Values estimated by a neural network for possibly hypothetical materials (not simulated directly):

At the ML-r²SCAN level, the Zr2TiTe(103) surface (Immm, No. 71) shows a CO adsorption energy (r2SCAN) of -3.40 eV.
According to an ML model of a dielectric-dependent hybrid + spin-orbit coupling, the SrZrxTi1−xO3 (x = 0.5)/LaxBi1−xInO3 (x = 0.5) heterojunction, pseudomorphic on SrSnO3(001) (remark: this method failed a lab check) has a valence band offset of the first layer with respect to the second layer of -0.87 eV.
At the ML-r²SCAN level, Zr4ZnGe3 (Pm, No. 6) shows a B_0 of 131 GPa.
At the ML-r2SCAN+rVV10 level, F-43m ZnSe(100) on R-3m YOF(01-12) (remark: this method failed a lab check) shows a separation work of 0.65 J/m2.
According to ML-HSE06 + spin-orbit coupling, GaAs0.75Sb0.25/AlP on Al0.5Ga0.5P(001) (remark: this method failed a lab check) has a valence band offset of the first layer with respect to the second layer of 1.74 eV.
At the ML-r2SCAN+rVV10 level, Ho5CoSb2 (Pnma, No. 62) (remark: 4f levels left out) shows a predicted E_gap of 0.00 eV.
At the ML-r²SCAN level, Y4Au2In5 (P2/m) shows a formation energy of -0.69 eV per atom.
At the ML-r2SCAN+rVV10 level, a-Si0.92Na0.08O1.742N0.092 (remark: a learned potential made the glass) shows a density of 2.31 g cm⁻³.
According to an ML model of the study of a defect (r2SCAN, against HSE06's band edges), interstitial B in SnO2 (P21/c) (remark: further charges may be stable) has a defect formation enthalpy at mid-gap E_F under the growth conditions most favourable to the defect of -1.34 eV.
According to ML-r2SCAN+rVV10, the ScCr3As3(11-20) surface (P3m1, No. 156) has a workfunction of 4.46 eV.
According to ML-r²SCAN, CsLiF5 (Immm) has a hole effective mass of 4.2 m0.
According to ML-r2SCAN+D3, amorphous As25Sb7Te68 (remark: a learned potential made the glass) has a form. energy of 0.10 eV per atom.